Surrogate-model predictions

Q: What does surrogate HSE06 give for a complex of Y in place of one Ga atom and an extra, interstitial O atom in β-Ga2O3 (remark: shallow levels aren't counted)?
A: The distance of the 0/-2 level below the conduction band is 1.2 eV.

Task: estimate the surrogate HSE06 result for the As-on-C substitution and an empty Si lattice site side by side in 4H-SiC in P63mc (remark: shallow levels aren't counted).
Answer: transition level below conduction band (+1/0) 2.69 eV

Task: estimate the surrogate HSE06 result for the 1NN complex of Sb at a site normally held by Hf with a single Fe atom replacing Zr in Hf0.5Zr0.5O2 in hafnia's polar orthorhombic form, with Hf and Zr in alternate (001) planes (remark: shallow levels aren't counted).
Answer: E_C − ε(-1/-3) 1.39 eV

Q: What does ML-predicted HSE06 give for a Na_i interstitial beside Bi on the Si site in silicon (remark: shallow levels aren't counted)?
A: The transition level below conduction band (+1/0) is 0.19 eV.